ML estimates (not simulated directly)

According to ML-r²SCAN+rVV10, monoclinic CrN2S7 (space group #5) has a ratio of bulk modulus to shear modulus of 2.20.

According to ML-DFT (r2SCAN), cubic TiTeS (space group #216) has a ratio of bulk modulus to shear modulus of 1.72.

At the ML-DFT (r2SCAN) level, trigonal Ca3CuAl3Ge2 (space group #156) shows a ratio of bulk modulus to shear modulus of 1.249.

At the ML-DFT (r2SCAN) level, cubic strontium yttrium oxide (space group #227) shows a ratio of bulk modulus to shear modulus of 2.80.

At the ML-DFT (r2SCAN) level, cubic Y4Sn2C (space group #221) shows a ratio of bulk modulus to shear modulus of 1.37.

According to ML-DFT (r2SCAN), orthorhombic Li4HfK5 (space group #71) has a ratio of bulk modulus to shear modulus of 2.16.

At the ML-DFT (r2SCAN) level, orthorhombic Ta3In6Cu10Pd4 (space group #65) shows a ratio of bulk modulus to shear modulus of 2.78.

At the ML-r²SCAN+rVV10 level, orthorhombic ordered La4P0.5As2.5 (space group #61) shows a ratio of bulk modulus to shear modulus of 1.94.

According to ML-DFT (r2SCAN), Ti12Zn3CdO4 (space group P63/mmc) has a ratio of bulk modulus to shear modulus of 1.79.

According to ML-r²SCAN+rVV10, Zn3Sb2Se6 (space group I-43m) has a ratio of bulk modulus to shear modulus of 1.83.

According to ML-r²SCAN+rVV10, cubic C17H22F2O2 (space group #216) has a ratio of bulk modulus to shear modulus of 2.67.

According to ML-DFT (r2SCAN), ZnMnAl11 (space group I-4m2) has a ratio of bulk modulus to shear modulus of 1.89.

According to ML-DFT (r2SCAN), orthorhombic Nb3RhGe (space group #63) has a ratio of bulk modulus to shear modulus of 2.85.

According to ML-DFT (r2SCAN), tetragonal LaZrPd6 (space group #123) has a ratio of bulk modulus to shear modulus of 2.30.

According to ML-DFT (r2SCAN), orthorhombic Fr14Cs2Al8CuAg7 (space group #64) has a ratio of bulk modulus to shear modulus of 2.16.

According to ML-DFT (r2SCAN), orthorhombic Ca2FeMo5As6 (space group #26) has a ratio of bulk modulus to shear modulus of 1.73.

At the ML-DFT (r2SCAN) level, trigonal ordered GaAs0.75P0.25 (space group #147) shows a ratio of bulk modulus to shear modulus of 1.50.

According to ML-r²SCAN+U, tetragonal Al8Si3PtO21 (space group #139) has a ratio of bulk modulus to shear modulus of 1.79.

At the ML-DFT (r2SCAN) level, monoclinic silver tetrafluoroaurate (space group #15) shows a ratio of bulk modulus to shear modulus of 3.33.

According to ML-DFT (r2SCAN), monoclinic Ti2TaVN4 (space group #10) has a ratio of bulk modulus to shear modulus of 1.53.

At the ML-DFT (r2SCAN) level, orthorhombic BeZnCo4B4 (space group #58) shows a ratio of bulk modulus to shear modulus of 1.84.

At the ML-DFT (r2SCAN) level, orthorhombic Cu4GeS4 (space group #47) shows a ratio of bulk modulus to shear modulus of 2.47.

At the ML-r²SCAN+U level, SnGe2O6 (space group P42/mnm) shows a ratio of bulk modulus to shear modulus of 1.89.

According to ML-DFT (r2SCAN), triclinic Mg4AlSnHg4Pt4 (space group #2) has a ratio of bulk modulus to shear modulus of 3.51.